Estimates, from a fitted model

Working with potassium thioantimonite? Remember its ML-estimated heat conductivity is 0.43 W/mK.
Working with cobalt oxide (Co2O)? Remember its ML-estimated heat conductivity is 14 W/mK.
Working with Fe1.92Ca0.08SiO4? Remember its ML-estimated heat conductivity is 3.1 W/mK.
Working with Na3BaSe2? Remember its ML-estimated heat conductivity is 1.1 W/mK.
Working with strontium europium phosphide (Sr0.96Eu0.04P3)? Remember its ML-estimated heat conductivity is 1.8 W/mK.
Working with niobium germanide (Nb3.7Ge0.3)? Remember its ML-estimated heat conductivity is 11 W/mK.
Working with GaAs8Rh4? Remember its ML-estimated heat conductivity is 4.0 W/mK.
Working with Ga3Li4O9Sb? Remember its ML-estimated heat conductivity is 2.1 W/mK.